# Machine-learning estimates for materials that may not exist

With ML-r²SCAN+rVV10, we obtain for P4/nmm TmOI(001) on F-43m AlAs(100) (remark: this method failed a lab check) a work of separation of 0.3 J/m².